{"formula": "tetragonal MnCo5Si", "sg": "P4/mmm", "case": "(001) surface", "xc": "an ML model of the study of adsorption in HSE06 (starting from r2SCAN+rVV10's structures)", "adsorption energy of O by HSE06 [eV]": -0.47}
{"formula": "CuPd(110)/W-terminated tungsten carbide-structured WC(0001)", "xc": "ML-r2SCAN+rVV10", "remark": "this method failed a lab check", "work of separation [J/m²]": 4.67}
{"formula": "amorphous Ti0.86Hf0.14O2", "xc": "ML-r2SCAN+rVV10", "remark": "a learned potential made the glass", "density [g/cm³]": 4.80}
{"formula": "film of amorphous Ti0.7Mg0.3O1.7 on InP", "xc": "ML-r2SCAN with hybrid band edges", "remark": "a learned potential made the glass; this method failed a lab check", "electron barrier [eV]": 1.52}
{"formula": "tetragonal AgCdZnAlTe4", "sg": "I-4", "case": "(001) surface", "xc": "ML-r2SCAN", "ionization energy [eV]": 5.40}
{"formula": "orthorhombic Ni5CuGa6", "sg": "Cmmm", "xc": "ML-r2SCAN", "mean linear thermal expansion at 300 K [ppm/K]": 16.3}
{"formula": "cubic SnTe(100) with an orthorhombic La3TaO7(100) overlayer", "xc": "ML-r2SCAN+rVV10 with HSE06 band edges", "valence offset (film less substrate) [eV]": -2.72}
{"formula": "1L-TiS3/NbN(100) interface", "xc": "ML-r2SCAN+rVV10", "unrelaxed work of separation [J/m²]": 2.42}
{"formula": "tetragonal Sc2Pd4PbGe", "sg": "P4/mmm", "xc": "ML-r2SCAN", "bulk modulus [GPa]": 129}
{"formula": "amorphous La2O3-Ta2O5-HfO2 (40.4 mol% Ta2O5 and 16.5 mol% HfO2, balance La2O3)", "xc": "ML-r2SCAN+rVV10", "remark": "a learned potential made the glass", "density [g/cm³]": 7.37}
{"formula": "orthorhombic CrB(010) on a tetragonal AgInS2(101) substrate", "xc": "ML-r2SCAN+rVV10 with HSE06 band edges", "remark": "this method failed a lab check", "electron barrier [eV]": 0.21}
{"formula": "monoclinic GeB2As4S11", "sg": "C2", "xc": "ML-HSE06", "remark": "without LO-TO splitting", "highest zone-center phonon frequency [cm-1]": 839}
{"formula": "rhombohedral Na3PO3S", "sg": "R3c", "xc": "ML-r2SCAN", "estimated band gap [eV]": 4.60}
{"formula": "cubic Ho2HfSe2S3", "sg": "I213", "case": "Se_Hf center, in the growth environment that most promotes this defect", "xc": "ML-r2SCAN with HSE06 band edges", "remark": "further charges may be stable", "formation energy with Fermi level in mid gap [eV]": 2.18}
{"formula": "triclinic Ra(H2PO4)2", "sg": "P1", "xc": "ML-r2SCAN+rVV10", "estimated band gap [eV]": 6.12}
{"formula": "amorphous Zr43Hf38Si19 oxide", "xc": "ML-r2SCAN+rVV10", "remark": "a learned potential made the glass", "density [g/cm³]": 6.38}
{"formula": "CeWO4", "sg": "P-3m1", "xc": "ML-r2SCAN+U", "mean electron effective mass [m_e]": 3.7}
{"formula": "amorphous Ge36S49Sb15", "xc": "ML-r2SCAN+rVV10", "remark": "a learned potential made the glass", "Young's modulus [GPa]": 30.1}
{"formula": "monoclinic Sc5Ta3Nb2", "sg": "Cc", "xc": "ML-r2SCAN", "plasma frequency [eV]": 2.10}
{"formula": "alpha-ZrW2O8", "case": "F_O center", "xc": "ML-HSE06", "remark": "further charges may be stable", "transition level above valence band (+1/0) [eV]": 4.04}
{"formula": "CuInSiSe4", "sg": "I-4", "xc": "ML-r2SCAN and r2SCAN+rVV10", "electronic permittivity": 7.47}
{"formula": "tetragonal ZrMn2Ge2", "sg": "I4/mmm", "xc": "ML-r2SCAN", "formation energy [eV/atom]": -0.42}
{"formula": "monolayer GaTe on CuZn(110)", "xc": "ML-r2SCAN+rVV10", "unrelaxed work of separation [J/m²]": 0.44}
{"formula": "monoclinic BaPt2P3", "sg": "P21/c", "case": "S_P center, in the growth environment that most promotes this defect", "xc": "ML-r2SCAN with HSE06 band edges", "remark": "further charges may be stable", "formation energy with Fermi level in mid gap [eV]": 1.18}